Estimated by a model fitted to DFT

Calculations on the N_{O}–Mn_{i} complex in monoclinic zirconium oxide (P2_1/c) with ML-predicted HSE06 (remark: shallow levels aren't counted) yield an E_CBM - E(2+/+) of 2.76 eV.
With ML-predicted HSE06, we obtain for the F_{O}–Se_{O} complex in monoclinic hafnium dioxide (remark: shallow levels aren't counted) an E_CBM - E(+/-) of 0.4 eV.